# A fitted model's guesses for possibly hypothetical materials

KTaB₂O₆ (Cc, #9) | ML-r2SCAN meta-GGA | mean electron mass 1.23 m_e